Properties predicted by machine learning for materials that may not exist (not calculations)

With ML-r2SCAN, we obtain for triclinic LaAs₃O₆ (space group P1̄, No. 2) (temperature: 300) an average lattice thermal conductivity κL at 300 K without isotope scattering (Boltzmann transport equation, r2SCAN) of 1.54 W/(m·K).

Calculations on triclinic Rh₄PdCa₂Sb₃ (space group P1, No. 1) with ML-r2SCAN yield an estimated electronic band gap of 0.00 eV.

Calculations on vacancy-mediated Ca self-diffusion in orthorhombic ZrCaO₃ (space group Pnma, No. 62) (ion charge: 2, path: the easiest) with ML-HSE06 on a learned potential's paths yield a migration barrier of 2.78 eV.

Calculations on tetragonal ZnLuNa₃F₈ (space group I4₁/a, No. 88) with ML-HSE06 yield a high-frequency relative permittivity of 1.98.

Calculations on amorphous Hf59Sr17Mg15La9 oxide with ML-r2SCAN+rVV10 (remark: a learned potential made the glass) yield a density ρ of 7.50 g cm⁻³.

Calculations on tetragonal IrTiSbO₆ (space group P4₂nm, No. 102) with ML-r2SCAN yield an average lattice thermal conductivity κL at 300 K without isotope scattering (Boltzmann transport equation, r2SCAN) of 19.3 W/(m·K).

With ML-r2SCAN, we obtain for a neutral missing Fe atom in orthorhombic Pd₆Fe₅Si (space group Immm, No. 71) (μ_Fe at the Fe-rich limit) a formation energy of 0.99 eV.

With ML-r2SCAN, we obtain for monoclinic CsHPO₃ (space group P2₁/c, No. 14) a high-frequency relative permittivity of 2.39.

Calculations on monoclinic STe₂O₆ (space group P2₁/c, No. 14) with ML-r2SCAN (remark: without LO-TO splitting) yield an ω_max(Γ) of 1010 cm-1.

Calculations on the orthorhombic Al₅CuY₂ (010) surface (space group Pbam, No. 55) with ML-r2SCAN yield an E_vac − EF of 3.69 eV.

Calculations on monoclinic C₁₂H₈Cl₂N₂V (space group C2/c, No. 15) with ML-HSE06 yield an estimated electronic band gap of 3.07 eV.

Calculations on the 4H-SiC–amorphous B₀.₈Si₀.₂O₁.₆ interface with ML-r2SCAN with hybrid band edges (remark: a learned potential made the glass; this method failed a lab check) yield a ΔEc (barrier for electrons) of 3.73 eV.

With ML-r2SCAN+D3, we obtain for non-crystalline S₅₆Ge₂₆Te₁₂Sb₆ (remark: a learned potential made the glass) a per-atom formation energy of -0.21 eV atom⁻¹.

With ML-r2SCAN, we obtain for triclinic Ga₂Si₂O₇ (space group P1̄, No. 2) (evaluated at temperature T = 300 K) a κ_lat without phonon-isotope scattering of 12.6 W/(m·K).

Calculations on vacancy-mediated Bi self-diffusion in monoclinic Bi₃Ti₂ (space group P2₁/m, No. 11) (path: the easiest) with ML-r2SCAN+rVV10 on a learned potential's paths yield a migration barrier of 0.62 eV.

With ML-r2SCAN, we obtain for orthorhombic In₂Mg₃Si₃O₁₂ (space group Pnma, No. 62) a rigidity modulus of 65 GPa.

With ML-r2SCAN, we obtain for the orthorhombic Al₂Cu₂Co (010) surface (space group Ibam, No. 72) a DFT-r2SCAN OOH adsorption energy of 2.68 eV.

Calculations on monoclinic In₂Pd₈Y (space group C2/m, No. 12) with ML-r2SCAN yield a rigidity modulus of 39.9 GPa.

Calculations on N on Sr's site in Sr15B4N14 (space group P4) with ML-HSE06 (remark: further charges may be stable) yield a charge-state transition level (+/0) referenced to the VBM of 0.80 eV.

With ML-r2SCAN+rVV10 with HSE06 band edges, we obtain for a Fe₃C(110)/BaH₂(001) Schottky contact (remark: this method failed a lab check) a Schottky barrier Φn of 0.98 eV.

With ML-PBEsol+SOC, we obtain for hexagonal InSc₂ (space group P6̄2m, No. 189) a bulk resistivity at room temperature of 70 μΩ·cm.

Calculations on orthorhombic Ta₂HgO₆ (space group Pbcn, No. 60) with ML-r2SCAN+rVV10 yield an estimated electronic band gap of 3.32 eV.

Calculations on the monoclinic U₂CaSrO₈ (100) surface (space group C2/m, No. 12) (from the bulk band edges) with ML-r2SCAN yield an E_vac − E_VBM of 5.29 eV.

Calculations on Mn5AgAs2 (space group Amm2) with ML-r2SCAN+rVV10 yield a Drude plasma energy ħΩ_p of 2.14 eV.